formula  symmetry  case  functional  electron work function [eV]
AuEuGdTe3  P21/m  (010) surface  ML-DFT-r2SCAN  3.77
NaMn6V2N10  P-62m  (10-10) surface  ML-r²SCAN+rVV10  4.34
La4Pd3Ge  Pmm2  (001) surface  ML-DFT-r2SCAN  2.47
AuCrPd2  I4/mmm  (112) surface  ML-DFT-r2SCAN  4.80
NaTa3C5  P63mc  (10-10) surface  ML-DFT-r2SCAN  3.37
CoCu2La  Cmcm  (110) surface  ML-DFT-r2SCAN  2.59
Ca2EuN2  C2/m  (40-1) surface  ML-r²SCAN+U  2.50
BiLaSn2  Pmmn  (001) surface  ML-RPBE  3.97
CeAgAs2  P4/nmm  (001) surface  ML-DFT-PBEsol  4.71
N2Sb2Sr  R-3m  (11-20) surface  ML-DFT-r2SCAN  3.46
HfTiRh  P63/mmc  (11-21) surface  ML-DFT-r2SCAN  3.94
AgBi3Pd3  R-3m  (01-12) surface  ML-DFT-r2SCAN  4.28